* Ca2Mg2ZnCu2Te (space group R3m): ML-DFT (r2SCAN) visible light transmittance of a 10 nm film 42 %
* Hf6Cu5As4S20 (space group P-6m2): ML-DFT (r2SCAN) visible light transmittance of a 10 nm film 45 %
* Sc2Ir4AgSi3 (space group P-4m2): ML-DFT (r2SCAN) visible light transmittance of a 10 nm film 24 %
* Ca6Rh5Al7 (space group P63/mcm): ML-DFT (r2SCAN) visible light transmittance of a 10 nm film 31 %